Surrogate-model predictions

crystal	symmetry	system	theory	remark	result
C	Fd-3m	B on C's site next to interstitial Li	surrogate HSE06	-	binding energy (positive if they attract) (between neutral defects) 6.13 eV
bixbyite indium(III) oxide	Ia-3	complex formed by a Si substitutional on O and a S substitutional on O	surrogate HSE06	-	binding energy (positive if they attract) (S_O(0) + Si_O(0) → S_O–Si_O(0)) 0.97 eV
C54 titanium disilicide	Fddd	V_Si-mediated Se_Si diffusion	ML-predicted r2SCAN	-	migration barrier 0.97 eV
GaP	F-43m	Cu migration by the interstitial mechanism, zinc-blende, charge +2	estimated r2SCAN	-	migration barrier 0.54 eV
zinc blende silicon carbide	-	complex formed by a Pd substitutional on Si and a C-on-Si antisite	estimated HSE06	-	binding energy (positive if they attract) (Fermi level at the valence band's top) 0.46 eV
α-quartz silicon dioxide	P3221	Au interstitial migration, +3 charge state	surrogate HSE06	-	migration barrier 0.67 eV
CdTe (cadmium telluride)	-	complex formed by a C substitutional on Cd and a Br substitutional on Te	ML-estimated HSE06	-	binding energy (positive if they attract) (Br_Te(+1) + C_Cd(0) + e⁻ → Br_Te–C_Cd(0)) 0.69 eV
beta-gallium(III) oxide	-	complex formed by a Na substitutional on Ga and a Ca substitutional on Ga	ML-predicted HSE06	shallow levels aren't counted	transition level above valence band (0/-1) 1.2 eV
monoclinic hafnia	P21/c	complex formed by a Te substitutional on O and a Ba substitutional on Hf	estimated HSE06	-	binding energy (positive if they attract) (Ba_Hf(-2) + Te_O(0) → Ba_Hf–Te_O(-2)) 0.93 eV
Ge (germanium)	-	complex formed by a Na interstitial defect and a K interstitial defect	ML-HSE06	shallow levels aren't counted	transition level above valence band (+2/0) 0.65 eV
Si (silicon)	-	complex formed by a vanadium interstitial defect and a Ni interstitial defect	ML-predicted HSE06	shallow levels aren't counted	transition level above valence band (+2/+1) 0.29 eV
GaAs (gallium(III) arsenide)	-	complex formed by an Y substitutional on Ga and a Ca substitutional on Ga	ML-predicted HSE06	-	binding energy (positive if they attract) (Fermi level at the valence band's top) -0.07 eV
ZnSe (zinc(II) selenide)	-	S interstitial migration, neutral	ML-estimated r2SCAN	-	migration barrier 0.66 eV
GaN (gallium(III) nitride)	-	complex formed by a Mn interstitial defect and a F interstitial defect	estimated HSE06	-	binding energy (positive if they attract) (Fermi level at the valence band's top) 0.24 eV
zinc blende Si0.5Ge0.5	-	complex formed by a Bi substitutional on Ge and a Bi substitutional on Ge, ordered mixed crystal	surrogate HSE06	-	binding energy (positive if they attract) (Bi_Ge(+1) + Bi_Ge(+1) + e⁻ → Bi_Ge–Bi_Ge(+1)) -0.22 eV
α-quartz germania	P3121	N interstitial migration, -3 charge state	estimated r2SCAN	-	migration barrier 1.59 eV
zinc blende ZnS	-	complex formed by a Be substitutional on Zn and a Be substitutional on Zn	surrogate HSE06	-	binding energy (positive if they attract) (between neutral defects) -0.02 eV
AlAs (aluminum arsenide)	-	S interstitial migration, -2 charge state	ML-HSE06	-	migration barrier 1.35 eV
MgO	Fm-3m	vacancy of Mg next to interstitial Ni	surrogate HSE06	shallow levels aren't counted	transition level above valence band (+1/0) 1.31 eV
ordered Hf0.5Zr0.5O2	Pc	complex formed by a Cu interstitial defect and a W substitutional on Hf, ordered mixed crystal	ML-predicted HSE06	shallow levels aren't counted	transition level below conduction band (-1/-2) 0.85 eV
tetragonal SrTiO3	I4/mcm	N on O's site next to Sc on Ti's site	ML-predicted HSE06	shallow levels aren't counted	transition level above valence band (+1/-2) 1.68 eV
rutile stannic oxide	P42/mnm	Pd interstitial migration, +1 charge state	ML-r2SCAN	-	migration barrier 0.34 eV
CuAu-I ordered InGaAs2	P-4m2	Mg on Ga's site next to Mg on In's site, an ordered alloy	ML-estimated HSE06	shallow levels aren't counted	transition level above valence band (-1/-2) 0.23 eV
ZrSiO4 (zirconium orthosilicate)	I41/amd	complex formed by a Ni interstitial defect and a C interstitial defect	ML-predicted HSE06	-	binding energy (positive if they attract) (C_i(0) + Ni_i(+1) → C_i–Ni_i(+1)) 1.13 eV